Estimated by a model fitted to DFT

surrogate r²SCAN+rVV10 run on cubic ScAl3(100) on trigonal Sc2C(0001) finished: work of separation = 3.02 J/m²
surrogate r²SCAN+rVV10 run on cubic ScAs(100) on hexagonal Co(10-10) finished: work of separation = 2.56 J/m²
surrogate r²SCAN+rVV10 run on hexagonal Ni3N(11-21) on cubic BaSnO3(110) (remark: this method failed a lab check: work of separation) finished: work of separation = 1.8 J/m²
surrogate r²SCAN+rVV10 run on tetragonal CoPt(001) on hexagonal AlN(10-10) (remark: this method failed a lab check: work of separation) finished: work of separation = 2.59 J/m²
surrogate r²SCAN+rVV10 run on tetragonal Zr3Te(110) on trigonal MgO2H2(0001) (remark: this method failed a lab check: work of separation) finished: work of separation = 1.08 J/m²
surrogate r²SCAN+rVV10 run on P-421c Pd4S(001) on I-4 Zr3Te(100) finished: work of separation = 4.1 J/m²
surrogate r²SCAN+rVV10 run on hexagonal Co(0001) on orthorhombic Nb2B3(111) finished: work of separation = 3.88 J/m²
surrogate r²SCAN+rVV10 run on I41md TaP(103) on Cmce CoGe2(201) finished: work of separation = 2.3 J/m²